Machine-learning estimates, not calculations

- Pt3Te4(0001) [R-3m] deposited on ThO2(111) [Fm-3m]: surrogate r2SCAN+rVV10 (remark: this method failed a lab check: work of separation) work of separation 0.7 J m-2